Estimates, from a fitted model

For each compound: ML-estimated Debye temperature [K]; ML-estimated formation enthalpy per atom [eV/atom]; ML-estimated atomic volume [Å^3]; ML-estimated melting point [kelvin]
TaSe<sub>1.75</sub>S<sub>0.25</sub> is 200 -0.9 21.6 1566
CrIO is 240 -1.5 20.4 1373
Cd<sub>4</sub>BaSi is 200 -0.26 25.2 1017
Ni<sub>0.09</sub>Pd<sub>0.91</sub>Sb<sub>2</sub> is 240 -0.37 22.2 1020
HfV2O4 is 490 -2.9 10.78 2419
Co<sub>0.4</sub>Ta<sub>0.6</sub> is 310 -0.18 14.99 2036
FeRuSrP<sub>2</sub> is 350 -0.9 17.45 1644
FeLaCa<sub>2</sub>Sr<sub>2</sub>O<sub>7</sub> is 450 -3.0 14.32 1974
PtGe<sub>1.87</sub>Al<sub>0.13</sub> is 240 -0.40 17.60 1126
Pr<sub>2</sub>Ti<sub>2</sub>Na<sub>2</sub>O is 220 -0.8 24.7 1111
TaCl0.15Co2.85 is 400 -0.26 12.57 1715
CuTe<sub>1.9</sub>Se<sub>0.1</sub> is 200 -0.09 24.5 816
P6/mmm YV6Ge6 is 520 -0.46 15.25 1818
K<sub>2</sub>HfTe<sub>3</sub> (C2/m, monoclinic) is 140 -1.1 36.3 1192
Cu<sub>4</sub>CdSc is 310 -0.23 14.55 1207
SnO1.4Se0.6 is 310 -1.4 16.76 1407
Na<sub>2</sub>BPd<sub>3</sub> is 240 -0.29 15.65 1115
Cd<sub>0.71</sub>Cu<sub>0.29</sub>S is 240 -0.64 22.5 1374
Fe<sub>4</sub>ErSb<sub>12</sub> is 300 -0.20 22.1 1181
P63/mmc Cl1.9I0.1 is 140 -0.13 28.5 242
CdFe is 280 0.15 16.22 1173
molybdenum tetraiodide is 110 -0.28 35.7 717
Cr<sub>3</sub>K<sub>2</sub>P<sub>3</sub> is 280 -0.49 20.4 1382
Co<sub>3</sub>Si<sub>2</sub>Se<sub>6</sub> is 240 -0.45 19.76 1154
Ga<sub>9</sub>Mn<sub>2</sub>Ba is 290 -0.25 18.76 990
ReNb<sub>11</sub> is 280 -0.06 17.74 2445
NiAl<sub>4</sub>LaGe<sub>2</sub> is 400 -0.57 19.05 1440
Cmmm Yb5B6 is 310 -0.47 15.29 1865
ZnTaGe is 350 -0.24 15.74 1578
GeMo<sub>2</sub>C is 430 -0.16 12.93 2009
HoSnAl2 is 310 -0.50 20.9 1447
Cu<sub>0.92</sub>Mn<sub>0.08</sub> is 330 0.02 12.09 1199